Estimated by a model fitted to DFT

Within ML-predicted r2SCAN+rVV10, cubic RbAu(110) with a cubic PrPt2(110) overlayer (remark: this method failed a lab check: work of separation) is found to have a work of separation of 1.43 J/m².

Within ML-predicted r2SCAN+rVV10, trigonal La2O3(01-11) with a W(110) [Im-3m] overlayer (remark: this method failed a lab check: work of separation) is found to have a work of separation of 1.5 J/m².

Within ML-predicted r2SCAN+rVV10, hexagonal Co(0001) with an orthorhombic Hf3AlN(021) overlayer is found to have a work of separation of 4.52 J/m².

Fm-3m Co(100) on P21/m ZrSe3(001) was studied in ML-predicted r2SCAN+rVV10 (remark: this method failed a lab check: work of separation), where its work of separation equals 1.62 J/m².

orthorhombic AlInN2(010) [wurtzite (10-10)] with an orthorhombic PdSi(101) overlayer was studied in ML-predicted r2SCAN+rVV10 (remark: this method failed a lab check: work of separation), where its work of separation equals 2.25 J/m².

Within ML-predicted r2SCAN+rVV10, cubic FeSi(110) with a tetragonal ZnSiAs2(110) overlayer is found to have a work of separation of 2 J/m².

Within ML-predicted r2SCAN+rVV10, P63/mmc Ho(0001) on Fm-3m CoSi2(111) is found to have a work of separation of 4.13 J/m².

Within ML-predicted r2SCAN+rVV10, Pm-3m LaB6(111) on Fm-3m ThGe(100) is found to have a work of separation of 1.58 J/m².

tetragonal ZnF2(101) with an orthorhombic P(010) overlayer was studied in ML-predicted r2SCAN+rVV10, where its work of separation equals 0.33 J/m².

Within ML-predicted r2SCAN+rVV10, orthorhombic MoO3(100) with a cubic ErSb(100) overlayer (remark: this method failed a lab check: work of separation) is found to have a work of separation of 1.1 J/m².

Within ML-predicted r2SCAN+rVV10, rhombohedral CaSnO3(01-12) with a TaN(10-10) [P-6m2] overlayer (remark: this method failed a lab check: work of separation) is found to have a work of separation of 1.56 J/m².

hexagonal YSF(0001) with a hexagonal TaSi2(0001) overlayer was studied in ML-predicted r2SCAN+rVV10 (remark: this method failed a lab check: work of separation), where its work of separation equals 1.08 J/m².

Within ML-predicted r2SCAN+rVV10, tetragonal AgGaS2(103) with a hexagonal Pt2B(0001) overlayer (remark: this method failed a lab check: work of separation) is found to have a work of separation of 1.77 J/m².

hexagonal V2AlC(0001) with a tetragonal NbPd3(101) overlayer was studied in ML-predicted r2SCAN+rVV10, where its work of separation equals 4.53 J/m².

Within ML-predicted r2SCAN+rVV10, tetragonal SnO(001) with a hexagonal Ru(10-10) overlayer (remark: this method failed a lab check: work of separation) is found to have a work of separation of 2.02 J/m².

La(111) on a B-terminated CuAl2-type Mo2B(001) substrate was studied in ML-predicted r2SCAN+rVV10 (remark: this method has passed no lab check, and failed one on pairs that react), where its work of separation equals 3.07 J/m².